Ga2GeSe (space group I-42d), Ge on the Se site
functional: ML-r2SCAN with HSE06 band edges
remark: further charges may be stable
transition level above valence band (0/-1): 0.2 eV

amorphous Te82Sc18 oxynitride with 22% N
functional: ML-r²SCAN
remark: a learned potential made the glass
formation energy: -1.5 eV/atom

single-layer SnSe in contact with NbS2
functional: ML-r2SCAN+rVV10 with HSE06 band edges
remark: this method failed a lab check
electron barrier: 1.5 eV

Y3SiBi5O14 (space group Ia-3d)
functional: ML-r2SCAN, without spin-orbit coupling, over all directions
electron effective mass: 1.1 m_e

Ce2PuN2Te2 (space group C2/m)
functional: ML-HSE06
estimated band gap: 0.7 eV

GaP–Al0.5Ga0.5As0.5P0.5 heterointerface on GaAs(001)
functional: ML-HSE06 with spin–orbit coupling
remark: this method failed a lab check
hole barrier from the first layer into the second: 0.2 eV

ZnCu2SSe4 (space group Pmn21), neutral Se monovacancy, selenium chemical potential at its upper limit
functional: ML-r2SCAN+rVV10
formation energy: 1.2 eV

PtCr2Zn2Be4Mn3 (space group P4/mmm)
functional: ML-OFR2
estimated band gap: 0.0 eV